SrLaCuS₃ [Pnma, orthorhombic]; ML-r2SCAN+rVV10; largest frequency gap in the phonon band structure: 16 1/cm
ThZr₃O₈ [I4̄2m, tetragonal]; ML-HSE06, of the electrons alone, at long wavelengths; Δn: 0.082
BaLaInSe₄ [P2₁/m, monoclinic]; ML-r2SCAN + SOC; SOC-corrected r2SCAN band gap: 1.46 eV
K₇Zn₇As₄PdPt₈ [Cmmm, orthorhombic]; ML-r2SCAN+rVV10; Young's modulus: 53 GPa
Nb₂Ir₂Au [Immm, orthorhombic]; ML-r2SCAN; imaginary part of the dielectric constant due to interband transitions at 0.5 eV: 63
RaPd₂O₃ [I4₁/amd, tetragonal]; ML-r2SCAN; frequency of the highest longitudinal optical (LO) mode at the Γ point: 639 1/cm
Sr2Mg4Ru3N6 [C2/c]; ML-r2SCAN; visible light transmittance of a 10 nm film: 46.9 %
Ba₂SrBeP₂O₆ [C2/c, monoclinic]; ML-r2SCAN; Eb (electron polaron): 184 meV
Cs₂InSb₂ [Cmcm, orthorhombic]; ML-r2SCAN; DOS effective mass m*_DOS (holes): 2.34 m_0
SrPd3Si2 [C2/m]; ML-r2SCAN; product of resistivity and mean free path: 20.8 ×10⁻¹⁶ Ω m²
CeGaSe₃ [Pcca, orthorhombic]; ML-r2SCAN+D4; ρ_calc: 5.83 g/cm³
Nb₄Pt₄In₃Ga [P4̄3m, cubic], Inᵢ, Δμ at the growth limit of lowest defect ΔHf; ML-r2SCAN+rVV10 with HSE06 band edges (remark: further charges may be stable); defect formation energy at the valence band maximum (q = +2): 2.69 eV